Surrogate-model predictions

surrogate HSE06 gives substitutional Si on the Ga site paired with Na substituting for Ga at nearest-neighbour distance in wurtzite GaN (remark: shallow levels aren't counted) a transition level above valence band (+1/0) of 0.25 eV.

surrogate HSE06 gives a F_O substitution paired with La substituting for Hf in monoclinic HfO2 a binding energy of the +1 complex of 0.33 eV.